Output of a DFT surrogate for possibly hypothetical materials (not simulated directly)

With ML-HSE06, we obtain for a (11-1)-oriented Ge6H8CdI2N4 surface (#15) (from the bulk band edges) an electron affinity (EA) of 2.77 eV.